formula  symmetry  case  method  remark  result
Ni4Mg5Sc9(001) slab  P4/mmm  -  ML-RPBE  -  CO adsorption energy (RPBE) -2.12 eV
amorphous Zn54As30In16 oxide  -  -  ML-r2SCAN+rVV10  a learned potential made the glass  Young's modulus (Y) 83 GPa
Sb  R-3m  dilute-limit Pt incorporation  ML-r2SCAN+rVV10  -  solution energy E_sol (elemental solute reference) 0.11 eV
V9Se14  P6/m  -  ML-HSE06 with spin-orbit coupling  -  estimated bandgap 0.26 eV
amorphous SiO2/HfO2 with an oxide layer of Nb  -  -  ML-DFT-r2SCAN  a learned potential made the glass; this method failed a lab check; the HfO2 is largely crystalline  V_th shift -0.238 V
F-43m ZnS(110) on Pnnm OsSb2(010)  -  -  ML-r2SCAN+rVV10 with HSE06 band edges  -  valence band offset (ZnS relative to OsSb2) -1.01 eV
amorphous Sr42Si40Ca18 oxide  -  -  ML-r2SCAN with HSE06's shift  a learned potential made the glass; this method failed a lab check  estimated Tauc bandgap E_g 5.67 eV
AlAu4  Cmmm  -  ML-DFT-r2SCAN  -  rigidity modulus 21.8 GPa